Machine-learning estimates, not calculations

We ran ML-HSE06 on Y on Zr's site next to interstitial vanadium (V, which isn't a vacancy) in monoclinic ZrO2 [P21/c] (remark: shallow levels aren't counted) and found that its transition level above valence band (+2/+1) is 2.48 eV. We ran ML-predicted HSE06 on N on O's site next to interstitial Na in monoclinic HfO2 [P21/c] and found that its binding energy (positive if they attract) (N_O(+2) + Na_i(+1) → N_O–Na_i(+3)) is -0.39 eV. We ran surrogate HSE06 on Pt on Si's site next to interstitial N in diamond cubic Si [Fd-3m] and found that its binding energy (positive if they attract) (between neutral defects) is 1.47 eV. When Hf on Zn's site next to interstitial Mn in ZnTe [F-43m] is calculated with estimated HSE06 (remark: shallow levels aren't counted), the transition level above valence band (+2/+1) is 0.97 eV. When Va_{Si}-mediated Ta_{Si} diffusion in silicon carbide (SiC) [#186] (4H, -2 charge state) is calculated with surrogate HSE06, the migration barrier is 3.5 eV. When the In_{La}–B_{La} pair in A-lanthanum oxide is calculated with ML-HSE06, the binding energy (positive if they attract) (B_La(+1) + In_La(0) → B_La–In_La(+1)) is 0.35 eV. We ran ML-predicted HSE06 on the Va_{As}–Cl_{As} pair in zinc-blende boron arsenide (remark: shallow levels aren't counted) and found that its transition level above valence band (+1/0) is 1.18 eV. We ran ML-estimated HSE06 on the Mn_{Al}–Ca_{Al} pair in corundum (alumina) and found that its binding energy (positive if they attract) (between neutral defects) is 2.03 eV. When Si migration by the vacancy mechanism in ZnS [F-43m] (zinc-blende, on Zn's site, paired with a vacancy of Zn, charge 0) is calculated with ML-HSE06, the migration barrier is 2.17 eV. We ran ML-HSE06 on the Mn_{i}–Va_{Ga} pair in wurtzite gallium nitride (remark: shallow levels aren't counted) and found that its transition level above valence band (0/-1) is 2.22 eV. When Cr interstitial migration in gallium oxide (Ga2O3) [#12] (β-phase, +2 charge state) is calculated with ML-estimated r2SCAN, the migration barrier is 0.69 eV. We ran ML-predicted HSE06 on the Ni_{i}–H_{i} pair in diamond-cubic germanium [#227] (remark: shallow levels aren't counted) and found that its transition level above valence band (+1/-1) is 0.32 eV. We ran ML-HSE06 on the Nb_{Si}–Ga_{Si} pair in quartz (silica) [#154] and found that its binding energy (positive if they attract) (Ga_Si(-1) + Nb_Si(-1) → Ga_Si–Nb_Si(-2)) is -0.74 eV. When the Y_{In}–Mg_{Zn} pair in IGZO (InGaZnO4) [#10] (modeled as an ordered alloy) is calculated with estimated HSE06, the binding energy (positive if they attract) (between neutral defects) is 0.02 eV. When the Mn_{i}–Va_{N} pair in beta-silicon nitride [#176] is calculated with ML-predicted HSE06 (remark: shallow levels aren't counted), the transition level above valence band (0/-1) is 3.9 eV. When the N_{i}–Ge_{In} pair in bixbyite indium oxide [#206] is calculated with ML-HSE06, the binding energy (positive if they attract) (Fermi level at mid-gap) is 0.09 eV.